A fitted model's guesses for possibly hypothetical materials (not calculations).

monoclinic AcSn8In7O16 (C2/m, no. 12) by ML-HSE => estimated band gap 0.00 eV
triclinic FrTlGeCl2F4 (P-1, no. 2) by ML-HSE => estimated band gap 5.29 eV
SrHf4(PO4)6 (R-3) by ML-HSE => estimated band gap 7.13 eV
K2LiAgS2 (Ibam) by ML-HSE => estimated band gap 2.90 eV
rhombohedral FeSeF7 (R3c, no. 161) by ML-HSE => estimated band gap 4.81 eV
tetragonal Cd2ZnGe2O7 (P-42_1m, no. 113) by ML-HSE => estimated band gap 3.33 eV
trigonal Sr3AcPuRe2N9 (P-3m1, no. 164) by ML-HSE => estimated band gap 1.97 eV
cubic ZrNiGe (F-43m, no. 216) by ML-HSE => estimated band gap 0.84 eV
orthorhombic MgHg3S4 (Cmcm, no. 63) by ML-HSE => estimated band gap 1.36 eV
CsMgPO4 (P21) by ML-HSE => estimated band gap 6.41 eV
triclinic LaSmSiO5 (P-1, no. 2) by ML-HSE (remark: 4f levels left out) => estimated band gap 6.38 eV
C7K7MnN7O (P1) by ML-HSE => estimated band gap 3.34 eV
monoclinic Na2Mn3(As2O7)2 (P2_1/c, no. 14) by ML-HSE => estimated band gap 3.23 eV
orthorhombic C9H13NO3S2 (Pmn2_1, no. 31) by ML-HSE => estimated band gap 4.96 eV
triclinic Np3Ag3H6I8Br16 (P-1, no. 2) by ML-HSE => estimated band gap 1.31 eV
monoclinic Na3YMn2Zr2N6 (Cm, no. 8) by ML-HSE => estimated band gap 1.51 eV
rhombohedral Na3Ag3CdBr8 (R-3m, no. 166) by ML-HSE => estimated band gap 3.36 eV
K3TaNb2(BO3)6 (P-1) by ML-HSE => estimated band gap 4.94 eV
LiYSb4Te4Se4 (Fd-3m) by ML-G0W0 with spin-orbit coupling => estimated band gap 0.97 eV
triclinic CsAg2Te2 (P-1, no. 2) by ML-HSE => estimated band gap 0.45 eV
triclinic CaMg6RuO10 (P1, no. 1) by ML-HSE => estimated band gap 1.38 eV
triclinic Hf4H15C6N6O4 (P-1, no. 2) by ML-G0W0 with spin-orbit coupling => estimated band gap 4.78 eV
triclinic In13H10Te5 (P-1, no. 2) by ML-HSE => estimated band gap 0.04 eV
monoclinic C23H13NO2 (P2_1/m, no. 11) by ML-HSE => estimated band gap 2.14 eV
monoclinic BaVReO7 (P2_1, no. 4) by ML-HSE => estimated band gap 4.56 eV
triclinic Li2Y5Cu3O10 (P1, no. 1) by ML-HSE => estimated band gap 3.80 eV
rhombohedral LaBi3Se6 (R-3m, no. 166) by ML-HSE => estimated band gap 1.34 eV
AgSbWO6 (P-31c) by ML-HSE => estimated band gap 1.96 eV
CaRhF6 (P312) by ML-HSE => estimated band gap 2.31 eV
monoclinic Cs2CaCd2O4 (C2/m, no. 12) by ML-HSE => estimated band gap 2.78 eV
Bi4TeS5 (Pmn21) by ML-DD-r2SCANH with spin-orbit coupling => estimated band gap 0.99 eV
monoclinic Ca6Al10Co5F57 (Cm, no. 8) by ML-GW (G0W0 from r2SCAN) => estimated band gap 5.19 eV